# Predictions of a model fitted to DFT for known or invented materials (not simulated directly)

## AsLaS (space group #62), interchange of one La atom and one As atom, charge: 0
ML-DFT (r2SCAN) results
formation energy of a pair of neighbouring anti-site defects: 4.46 eV

## CsGe2Cl5 (space group I4/mcm), Cs and Ge on each other's sites, charge: 0
ML-r2SCAN+rVV10 results
formation energy of a pair of neighbouring anti-site defects: 1.01 eV

## BKS3 (space group #35), interchange of one K atom and one B atom, charge: 0
ML-r2SCAN+rVV10 results
formation energy of a pair of neighbouring anti-site defects: 4.07 eV

## GeP3Te3Y8 (space group #166), interchange of one P atom and one Ge atom, charge: 0
ML-r2SCAN+rVV10 results
formation energy of a pair of neighbouring anti-site defects: 0.18 eV

## BiSn5Y4Zr4 (space group #82), interchange of one Bi atom and one Sn atom, charge: 0
ML-DFT (r2SCAN) results
formation energy of a pair of neighbouring anti-site defects: 0.21 eV

## CrRuF6 (space group I4/mmm), Cr and Ru on each other's sites, charge: 0
ML-r2SCAN+U results
formation energy of a pair of neighbouring anti-site defects: 0.84 eV

## Co2Ga2Cr (space group P-3m1), Ga and Cr on each other's sites, charge: 0
ML-DFT (r2SCAN) results
formation energy of a pair of neighbouring anti-site defects: 0.68 eV

## CoO6Sr2W (space group #2), interchange of one Co atom and one W atom, charge: 0
ML-r2SCAN+U results
formation energy of a pair of neighbouring anti-site defects: 3.06 eV

## BCoSi4 (space group #123), interchange of one Co atom and one B atom, charge: 0
ML-DFT (r2SCAN) results
formation energy of a pair of neighbouring anti-site defects: 1.78 eV

## Co2LaPd2 (space group #139), interchange of one Pd atom and one Co atom, charge: 0
ML-DFT (r2SCAN) results
formation energy of a pair of neighbouring anti-site defects: 0.27 eV

## Mg2Ge (space group Pnma), Mg and Ge on each other's sites, charge: 0
ML-DFT (r2SCAN) results
formation energy of a pair of neighbouring anti-site defects: 2.41 eV

## PtTe3 (space group #12), interchange of one Pt atom and one Te atom, charge: 0
ML-DFT (r2SCAN) results
formation energy of a pair of neighbouring anti-site defects: 1.80 eV

## Ge4Zr5 (space group #193), interchange of one Ge atom and one Zr atom, charge: 0
ML-DFT (r2SCAN) results
formation energy of a pair of neighbouring anti-site defects: 4.59 eV

## Ge3ILi4O12Sc3 (space group #218), interchange of one Sc atom and one Ge atom, charge: 0
ML-DFT (r2SCAN) results
formation energy of a pair of neighbouring anti-site defects: 2.32 eV

## CrFe3Sc2 (space group #194), interchange of one Cr atom and one Fe atom, charge: 0
ML-DFT (r2SCAN) results
formation energy of a pair of neighbouring anti-site defects: -0.08 eV

## AlN4Ti3 (space group #221), interchange of one Al atom and one Ti atom, charge: 0
ML-DFT (r2SCAN) results
formation energy of a pair of neighbouring anti-site defects: -0.90 eV

## AsNa2S2 (space group #64), interchange of one As atom and one Na atom, charge: 0
ML-r2SCAN+rVV10 results
formation energy of a pair of neighbouring anti-site defects: 1.78 eV

## PtTe2 (space group #63), interchange of one Te atom and one Pt atom, charge: 0
ML-DFT (r2SCAN) results
formation energy of a pair of neighbouring anti-site defects: 2.12 eV

## FeHfSi2 (space group #63), interchange of one Fe atom and one Si atom, charge: 0
ML-DFT (r2SCAN) results
formation energy of a pair of neighbouring anti-site defects: 1.55 eV

## CaGeAs (space group Cmcm), As and Ca on each other's sites, charge: 0
ML-r2SCAN+rVV10 results
formation energy of a pair of neighbouring anti-site defects: 2.90 eV

## O12Sc6W (space group #148), interchange of one Sc atom and one W atom, charge: 0
ML-DFT (r2SCAN) results
formation energy of a pair of neighbouring anti-site defects: 1.43 eV

## CRuV2 (space group #194), interchange of one Ru atom and one V atom, charge: 0
ML-DFT (r2SCAN) results
formation energy of a pair of neighbouring anti-site defects: 1.32 eV

## Ca8Ga3O20Sc4Tl (space group #64), interchange of one Ga atom and one Sc atom, charge: 0
ML-DFT (r2SCAN) results
formation energy of a pair of neighbouring anti-site defects: 0.72 eV

## BiO6Sr2V (space group #2), interchange of one Bi atom and one V atom, charge: 0
ML-DFT (r2SCAN) results
formation energy of a pair of neighbouring anti-site defects: 2.35 eV